{"compound": "BCl5Fe", "space_group": "P4/mbm, no. 127", "method": "ML-r²SCAN+U+rVV10", "electron band mass [m_0]": 21.4}
{"compound": "Sc2FeSbO7", "space_group": "Cc", "method": "ML-r²SCAN", "shear modulus μ [GPa]": 89}
{"compound": "Ca3MgS4", "space_group": "P4/mmm", "system": "temperature: 300", "method": "ML-r²SCAN", "κ_L (avg., isotopically pure, 300 K, r2SCAN-BTE) [W/mK]": 5.9}
{"compound": "Zr2CoAl4Ge2", "space_group": "I4/mmm", "system": "(101) surface", "method": "ML-r²SCAN", "γ_surf [J/m²]": 1.67}
{"compound": "AlAs0.375Sb0.625/Al0.75Ga0.25As0.1875Sb0.8125 on GaAs(001)", "method": "ML-HSE06+SOC", "remark": "this method failed a lab check", "ΔE_v (first layer relative to the second layer) [eV]": -0.31}
{"compound": "Cu3Ni2TaO6", "space_group": "C2/m", "method": "ML-r²SCAN+U", "heat of formation [eV per atom]": -1.53}
{"compound": "Al(001) deposited on LiTaO3(10−10) (lithium niobate type)", "method": "ML-r²SCAN+rVV10 with HSE06 band edges", "barrier height Φ_Bn [eV]": 0.65}
{"compound": "GaNbO6Zr", "space_group": "P21/c, no. 14", "method": "ML-HSE06", "estimated VBM–CBM gap [eV]": 4.70}